A fitted model's guesses for possibly hypothetical materials (not first-principles results).

At the ML-HSE06 level, Ni2PdTi4Te12 (C2/m) shows a predicted band gap of 0.00 eV.